Within ML-DFT (r2SCAN), GeIrTh (Pnma) is found to have a bulk modulus of 149 GPa.
Within ML-DFT (r2SCAN), the Tl impurity in W at T = 600 K is found to have a free energy of solute segregation to grain boundaries of -1.9 eV.
YCuSb2 (P4/nmm) was studied in ML-DFT (r2SCAN), where its intrinsic resistivity at 300 K equals 22 uOhm cm.
Within ML-DFT (r2SCAN), As2BZr6 (P-62m) is found to have a plasma energy of 2.2 eV.
Within ML-r²SCAN+rVV10, the palladium (111)–1L-α-In2Se3 (octahedral indium down) interface is found to have an unrelaxed work of adhesion of 1.6 J m⁻².
PtAs2 (Pbca) was studied in ML-hybrid DFT (HSE06), where its estimated band gap equals 0.7 eV.
Within ML-DFT (r2SCAN), a dilute Ga impurity in Ag (P6_3/mmc) is found to have a solution enthalpy referenced to the pure solute element of -0.1 eV.
In7SbSe20 (Cm) was studied in ML-G0W0 with spin-orbit coupling, where its estimated band gap equals 1.6 eV.